Output of a DFT surrogate (not first-principles results).

When F on O's site in Sr3ZnPtO6 (R-3c) is calculated with ML-HSE06 (remark: further charges may be stable), the (+1/0) level relative to the valence band maximum is 2.22 eV.

We ran ML-r²SCAN+U+rVV10 on TlNiInI6 (P312) and found that its effective hole mass is 0.96 mₑ.

We ran ML-r2SCAN on largely disordered Sr$_3$Ag/Al$_2$O$_3$ (remark: a learned potential made the glass; this method failed a lab check) and found that its effective work function is 3.18 eV.

When Pm-3m ThRh3(100) on F-43m InAs(100) is calculated with ML-r²SCAN+rVV10 (remark: this method failed a lab check), the interfacial work of separation is 3.52 J/m2.

We ran ML-r²SCAN with HSE06 band edges on fluorine replacing tellurium in O$_8$SnTe$_3$ (No. 206) (remark: further charges may be stable) and found that its (0/-1) level relative to the valence band maximum is 1.91 eV.

We ran ML-r²SCAN+rVV10 on Ag$_2$Ge$_3$S$_{10}$Y$_2$ (No. 8) and found that its predicted band gap is 1.95 eV.

We ran ML-r²SCAN+rVV10 with HSE06 band edges on a Fe(100) contact to 1L-WS$_2$ (remark: this method failed a lab check) and found that its Schottky barrier height for electrons is 0.49 eV.

We ran ML-r²SCAN+rVV10 on tetragonal SrTiN$_2$(001) on B2 HoMg(100), lattice match 3 (remark: this method failed a lab check) and found that its interfacial work of separation is 1.73 J/m2.

When Rb3Ba2In3Ga4O14 (C2/c) is calculated with ML-r2SCAN, the bulk modulus K is 90 GPa.

When a (111) slab of CuGe$_8$La$_4$ (No. 25) is calculated with an ML model of the study of adsorption in HSE06 (starting from r²SCAN's structures), the HSE06 adsorption energy of S is -1.74 eV.

When ordered NaInTe$_{0.5}$S$_{1.5}$ (No. 5) is calculated with ML-r²SCAN+rVV10, the effective hole mass is 0.95 mₑ.

We ran ML-HSE06 on HgInAlSe4 (I-4) and found that its predicted band gap is 1.95 eV.

When Cu$_2$V (No. 67) is calculated with ML-HSE06, the predicted band gap is 0.00 eV.

When Mg$_3$Ta/HfSiO$_4$ is calculated with ML-r2SCAN (remark: a learned potential made the glass), the unrelaxed work of separation is 1.37 J/m2.

We ran ML-r²SCAN on a learned potential's paths on Ir migration by the interstitial mechanism in Ce5Ir4 (Pnma) (path: the easiest) and found that its migration barrier E$_m$ is 0.71 eV.

When Mg$_2$RhRuSi$_2$ (No. 72) is calculated with ML-r2SCAN, the plasma energy is 3.58 eV.